Machine-learning estimates, not calculations

- wurtzite AlN, In_Al-C_i complex: ML-predicted HSE06 fixed-charge binding energy (q = +1) 0.08 eV
- molybdenite (MoS2) in P63/mmc, Cl atom at an interstitial site beside Ti in place of one Mo atom: ML-predicted HSE06 binding energy with pair and constituents neutral 1.81 eV
- baddeleyite (ZrO2), single Li atom replacing Zr with N at an interstitial site as its nearest neighbour: estimated HSE06 Fermi-level-dependent binding energy at the host's own trapped hole's level 1.45 eV
- 4H-SiC, Be occupying one C site next to the Mg_C substitutional defect: ML-predicted HSE06 equilibrium binding energy at the conduction band's bottom -1.5 eV
- h-BN in P63/mmc, 1NN complex of one Zn atom in place of a host B atom with Si on the N sublattice: estimated HSE06 reaction energy gain for Si_N(-1) + Zn_B(-1) → Si_N–Zn_B(-2) -0.82 eV
- cuprite Cu2O, chromium interstitial beside a missing oxygen atom: ML-HSE06 binding energy with the Fermi level at the conduction band's bottom 0.54 eV
- HfZrO4 in Pc, one Zr atom in place of a host O atom and the Mn_Zr substitutional defect side by side, an ordered alloy: surrogate HSE06 Fermi-level-dependent binding energy at mid-gap 3.45 eV
- bixbyite In2O3 in Ia-3, Ca on In's site next to interstitial F: surrogate HSE06 binding energy (positive if they attract) (Ca_In(0) + F_i(0) → Ca_In–F_i(0)) 0.84 eV
- zinc-blende AlAs, Cl_As substitutional defect and one Te atom in place of a host As atom side by side: surrogate HSE06 binding energy (positive if they attract) (Fermi level at the valence band's top) -0.58 eV
- 2H-WSe2 in P63/mmc, C at a site normally held by W with the Ti_W substitutional defect as its nearest neighbour: ML-estimated HSE06 neutral complex dissociation energy 0.42 eV
- wurtzite ZnO, Ti at a site normally held by Zn paired with the N_O substitutional defect at nearest-neighbour distance: surrogate HSE06 complex binding energy, N_O(-1) + Ti_Zn(+2) → N_O–Ti_Zn(+1) 1.71 eV
- zinc-blende Si0.5Ge0.5 in F-43m, cubic, vanadium-for-silicon substitution next to a chromium-for-silicon substitution, an ordered alloy: estimated DFT-HSE06 binding energy (positive if they attract) (Fermi level at the valence band's top) 0.08 eV
- tetragonal SrTiO3 in I4/mcm, missing oxygen atom beside indium on the titanium site: ML-predicted HSE06 binding energy when E_F lies at the conduction band's bottom 0.02 eV
- beta-Ga2O3, complex of an extra, interstitial H atom and a Li_i interstitial: surrogate HSE06 binding energy (positive if they attract) (H_i(+1) + Li_i(+1) → H_i–Li_i(+2)) -0.23 eV
- cubic InP in F-43m, Ca on the In sublattice and a single Be interstitial on neighbouring sites: surrogate HSE06 complex binding energy with E_F at mid-gap 1.01 eV
- sinoite (Si2N2O), complex of As in place of one O atom and Ga replacing an O atom: estimated HSE06 stabilization energy of the pair in As_O(+1) + Ga_O(+2) → As_O–Ga_O(+3) 0.94 eV
- wurtzite GaN, extra O atom between lattice sites and the Zn_Ga substitutional defect side by side: ML-HSE06 energy lowering upon pairing, Zn_Ga(-1) + O_i(-2) → Zn_Ga–O_i(-3) -0.94 eV
- cassiterite (SnO2), Si on O's site next to a vacancy of Sn: surrogate HSE06 binding energy of the pair in charge state 0 7.51 eV
- θ-Al2O3, Nb atom occupying an Al site next to a N atom at an interstitial site: surrogate HSE06 association energy for Nb_Al(+1) + N_i(-1) → Nb_Al–N_i(0) 1.54 eV
- ferroelectric orthorhombic HfO2, interstitial H as a nearest neighbour of an interstitial Fe atom: ML-predicted HSE06 pair binding energy (Fe_i(-2) + H_i(-1) → Fe_i–H_i(-3)) 0.31 eV
- hafnon (HfSiO4), vacancy of Si next to interstitial Cu: ML-estimated HSE06 binding energy (positive if they attract) (between neutral defects) 7.9 eV
- α-quartz SiO2, complex of Li at an interstitial site and the As_Si substitutional defect at nearest-neighbour separation: estimated HSE06 binding energy associated with As_Si(+1) + Li_i(+1) → As_Si–Li_i(+2) -1.31 eV
- c-Si, nearest-neighbor pair of a nitrogen atom at an interstitial site and substitutional palladium on the silicon sublattice: ML-estimated HSE06 binding energy with pair and constituents neutral 1.4 eV
- diamond, Ge on C's site next to Lu on C's site: ML-estimated HSE06 binding energy (attraction positive) for Ge_C(0) + Lu_C(+1) → Ge_C–Lu_C(+1) 1.74 eV